Sample: CdK2Br4. Known ML-estimated band gap: 4.1 eV.
At room temperature, Sn2Eu3As4 has an ML-estimated Debye temperature of 210 K.
Bear in mind that Cu0.2Ag0.8GaSeTe has an ML-estimated highest phonon frequency of 240 cm-1.
Recall: the ML-estimated work function of CrAsSe4 is 4.42 eV.
If I recall correctly, K3La4H3O9 has an ML-estimated atomic volume of 15.33 Å³.
In Zr2LaK2PO9, ML-estimated refractive index is 1.86.
Tl0.5Ag0.5GaS2 is characterized by an ML-estimated E_g of 2.17 electronvolts.
ML-estimated fundamental gap of Nb2Cs3Te11P at 300 K: 0.47 eV
Al0.16Ga0.84P    ML-estimated Debye temperature θ_D    433 kelvin
Meanwhile, the ML-estimated shear modulus of Hg2Cu3Rb7F17 is 15.8 GPa.
O2PtH4 — ML-estimated Debye temperature: 215 kelvin
Input parameters for N2Te2SB0.06Cl0.94: ML-estimated energy gap = 2.15 eV